Per our discussion, Ti₀.₀₈Sn₀.₉₂S₂ has an ML-estimated work function of 4.38 eV.

Per our discussion, Ba(CoO₂)₂ has an ML-estimated band gap of 0.27 eV.

Per our discussion, NaCuS (space group P4/nmm, no. 129) has an ML-estimated average atomic volume of 16.95 Å³.

Per our discussion, Cu₃Gd₂O₆ (space group R3̄c, no. 167) has an ML-estimated elastic constant C12 of 111 GPa.

Per our discussion, MnAs₂PbSe₀.₈S₄.₂ has an ML-estimated band gap of 1.51 eV.

Per our discussion, La₃BS₃O₃ has an ML-estimated band gap of 2.40 eV.

Per our discussion, Sr₁₇Cd₁₂O₂₉ has an ML-estimated formation energy of -2.31 eV per atom.

Per our discussion, SrZn₅As₂O₁₃ has an ML-estimated band gap of 3.92 eV.